# ML estimates for real and hypothetical materials (not simulated directly)

CaBe4CN2 (space group P4/mmm) / ML-r2SCAN / C$_{12}$: 101 GPa
Mg3HfSn2 (space group P-4m2) / ML-r2SCAN / C$_{12}$: 42 GPa
V4C2SiS (space group P-6m2) / ML-r2SCAN / C$_{12}$: 123 GPa
Mg$_8$NiZn$_2$ (space group No. 12) / ML-r2SCAN / C$_{12}$: 31 GPa